Estimates from a network trained on simulations for real and hypothetical materials.

## Ti3Nb2Ga in No. 164
ML-DFT-r2SCAN results
bare plasma frequency ωpl: 3.06 eV

## PdSiTe2 in No. 122
ML-DFT-r2SCAN results
bare plasma frequency ωpl: 1.70 eV

## Dy4Rh4Te3 in No. 15
ML-DFT-r2SCAN results
bare plasma frequency ωpl: 1.81 eV

## Cs3Th10Cu2Te30 in No. 164
ML-DFT-r2SCAN results
bare plasma frequency ωpl: 1.67 eV

## As8Si in No. 139
ML-DFT-r2SCAN results
bare plasma frequency ωpl: 7.53 eV

## MoO2I2 in No. 123
ML-r²SCAN+rVV10 results
bare plasma frequency ωpl: 3.05 eV

## ScMnGa4 in Cmcm
ML-DFT-r2SCAN results
bare plasma frequency ωpl: 3.64 eV

## Sr4Zn3Si in No. 25
ML-DFT-r2SCAN results
bare plasma frequency ωpl: 2.70 eV

## Ti4SbAsTe2 in No. 187
ML-DFT-r2SCAN results
bare plasma frequency ωpl: 2.02 eV

## Ti6Cr18Co16Si7C13 in No. 1
ML-DFT-r2SCAN results
bare plasma frequency ωpl: 1.06 eV

## La4MoGe2 in No. 47
ML-DFT-r2SCAN results
bare plasma frequency ωpl: 2.06 eV

## FeZrSb2 in No. 160
ML-r²SCAN+rVV10 results
bare plasma frequency ωpl: 2.69 eV

## Ag2AuSb in Cmcm
ML-DFT-r2SCAN results
bare plasma frequency ωpl: 5.31 eV

## Sm6Al13Ga4Ni12Ir4 in No. 156
ML-DFT-r2SCAN results
bare plasma frequency ωpl: 3.28 eV

## Y8Cr2AgAuN4 in No. 25
ML-DFT-r2SCAN results
bare plasma frequency ωpl: 2.14 eV

## Zr8Pd3Pt in No. 123
ML-DFT-r2SCAN results
bare plasma frequency ωpl: 3.98 eV

## Y5Sc15Cu2Bi3Sb13 in C2
ML-DFT-r2SCAN results
bare plasma frequency ωpl: 1.90 eV

## La3CoPPd3 in No. 148
ML-DFT-r2SCAN results
bare plasma frequency ωpl: 1.86 eV

## CaLa2Ti24Zn3Au6 in No. 44
ML-DFT-r2SCAN results
bare plasma frequency ωpl: 1.62 eV

## ScHfAg3 in Cmcm
ML-DFT-r2SCAN results
bare plasma frequency ωpl: 3.32 eV

## Ti4PdZn in No. 123
ML-DFT-r2SCAN results
bare plasma frequency ωpl: 3.42 eV

## La5Mg6Zn9Ir10 in No. 82
ML-DFT-r2SCAN results
bare plasma frequency ωpl: 2.24 eV

## Ca3AgGa3 in Imm2
ML-DFT-r2SCAN results
bare plasma frequency ωpl: 3.59 eV

## Ni2Pt5Mg in No. 139
ML-DFT-r2SCAN results
bare plasma frequency ωpl: 4.32 eV

## HfPdAu in No. 107
ML-DFT-r2SCAN results
bare plasma frequency ωpl: 4.45 eV

## Ca5Sm3Zn2GaRu in No. 186
ML-DFT-r2SCAN results
bare plasma frequency ωpl: 1.65 eV

## Mn3Sb2 in No. 166
ML-DFT-r2SCAN results
bare plasma frequency ωpl: 2.24 eV

## Sm4Hf2ZrNb10MoW in No. 38
ML-DFT-r2SCAN results
bare plasma frequency ωpl: 3.18 eV

## Hf9U2Ta3Ge7C6 in No. 194
ML-DFT-r2SCAN results
bare plasma frequency ωpl: 2.01 eV

## Ta6MnGa in Pm-3
ML-DFT-r2SCAN results
bare plasma frequency ωpl: 3.07 eV

## ZrTi6Bi6 in No. 191
ML-r²SCAN+rVV10 results
bare plasma frequency ωpl: 2.38 eV

## InGe3Sn in No. 2
ML-DFT-r2SCAN results
bare plasma frequency ωpl: 3.20 eV